{"formula": "CdSiAsP", "sg": "Cc", "case": "(33-1) surface", "xc": "ML-r2SCAN meta-GGA", "ionization energy [eV]": 5.50}
{"formula": "Co2FeGa(100)/Ca2GeO4(010) interface", "xc": "ML-r2SCAN+rVV10 with HSE06 band edges", "remark": "this method failed a lab check", "n-SBH [eV]": 1.16}
{"formula": "(111) K3BiP2S8 surface", "sg": "#1", "xc": "ML-r2SCAN meta-GGA", "ionization energy [eV]": 5.14}
{"formula": "Sc6Os7Al16", "sg": "Fm-3m", "case": "(310) surface", "xc": "ML-DFT (PBEsol)", "E_surf [J/m2]": 2.01}
{"formula": "Sm2GeO4", "sg": "#12", "xc": "ML-r2SCAN and HSE06", "static k value": 19.9}
{"formula": "Zn0.4375Cd0.5625Se/Al0.625Ga0.375As0.5625Sb0.4375 on InAs(001)", "xc": "ML-HSE06+SOC", "remark": "this method failed a lab check", "valence-band edge of Zn0.4375Cd0.5625Se above that of Al0.625Ga0.375As0.5625Sb0.4375 [eV]": -0.96}
{"formula": "(11-20) Np2Mn4Al3Si2Ir surface", "sg": "#156", "xc": "ML-RPBE", "RPBE-calculated nitrogen adsorption energy ΔE_N* [eV]": -1.33}
{"formula": "ScRh3B", "sg": "Pm-3m", "case": "(110) surface", "xc": "ML-r2SCAN+rVV10", "E_surf [J/m2]": 2.61}
{"formula": "a-As0.13Te0.62S0.25", "xc": "ML-r2SCAN with HSE06's shift", "remark": "a learned potential made the glass; this method failed a lab check", "estimated Tauc band gap [eV]": 0.65}
{"formula": "CoAl(110) on a SrHfO3(001) substrate", "xc": "ML-r2SCAN+rVV10 with HSE06 band edges", "n-SBH [eV]": 2.00}
{"formula": "BeAg2Br2F2", "sg": "P21", "xc": "ML-r2SCAN+rVV10", "bulk elastic modulus [GPa]": 33.1}
{"formula": "(0001) YAu4In3 surface", "sg": "#166", "xc": "ML-r2SCAN meta-GGA", "vacuum work function [eV]": 4.37}
{"formula": "(10-2) Cr3In2Cu2O16 surface", "sg": "#12", "xc": "ML-r2SCAN+U+rVV10", "E_surf [J/m2]": 0.44}
{"formula": "Ag(110)/single-layer SnS2 contact", "xc": "ML-r2SCAN+rVV10", "Wad (unrelaxed) [J/m2]": 0.93}
{"formula": "KCuS", "sg": "#62", "case": "magnesium substitutional on copper", "xc": "ML-r2SCAN+rVV10 with HSE06 band edges", "remark": "further charges may be stable", "charge-state transition level (+/0) referenced to the VBM [eV]": 1.94}
{"formula": "YCo5(10-10)/Ag3AsS3(11-20) interface", "xc": "ML-r2SCAN+rVV10 with HSE06 band edges", "remark": "this method failed a lab check", "n-SBH [eV]": 1.07}